These calculated values have been blurred a little, so none is exact.

What does approximate HSE06 give for the metastable transition level below conduction band (-1/-2) of the lanthanum-fluorine pair (La_Hf–F_i) in baddeleyite-type hafnium dioxide? 4.2 eV.
Next is the carbon-lanthanum pair (CO–LaZr) in hafnium zirconate (Pc, No. 7, atomically ordered alloy), where approximate HSE06 puts the metastable transition level below conduction band (+2/+1) at 3.10 eV.
With exchange and correlation described by approximate HSE06, the metastable transition level below conduction band (0/-1) for the carbon-phosphorus pair (CSi–PSi) in 4H-carborundum (P6_3mc, No. 186) is about 0.0 eV.
The metastable transition level below conduction band (+4/+3) obtained with approximate HSE06 for an oxygen divacancy (VO–VO) in rutile germanium oxide (remark: v_O–v_O(+4) may not be converged) is about 1.57 eV.
Approximate HSE06 predicts the metastable transition level below conduction band (+2/+1) for the magnesium-vacancy pair (MgZn–VO) in indium gallium zinc oxide (P2/m, No. 10, atomically ordered alloy) to be 0.76 eV.
System: O on N's site next to O on N's site in beta-Si3N4 (P63/m); functional: approximate HSE06; metastable transition level below conduction band (+2/+1): about 1.2 eV.
What does approximate HSE06 give for the metastable transition level below conduction band (+2/+1) of the vacancy-hydrogen pair (V_As–H_i) in zinc-blende gallium(III) arsenide (F-43m, No. 216) (remark: v_As–H_i can rearrange into a lower defect)? 0.62 eV.
For the sulfur-gallium pair (S_O–Ga_i) in β-gallia (remark: S_O–Ga_i(+7) may not be converged), approximate HSE06 gives the metastable transition level below conduction band (+7/+6) as 3.06 eV.
Modelling the aluminum-gallium pair (AlTi–GaTi) in rutile (titania) (remark: sensitive to the host's soft mode) with approximate HSE06, one finds that the metastable transition level below conduction band (0/-1) is about 2.93 eV.
The approximate HSE06 functional places the metastable transition level below conduction band (+1/0) for the aluminum-aluminum pair (AlGe–AlGe) in alpha-quartz germanium oxide (remark: the host may rearrange around Al_Ge–Al_Ge(+1); a lower state of Al_Ge–Al_Ge(+1) may be missing; the host may rearrange around Al_Ge–Al_Ge(0)) at 3.9 eV.
According to approximate HSE06, the metastable transition level below conduction band (+6/+5) for the carbon-tungsten pair (CO–WHf) in monoclinic hafnium dioxide (remark: C_O–W_Hf(+5) has rearranged away from the named sites; C_O–W_Hf can rearrange into a lower defect) equals about 3.82 eV.
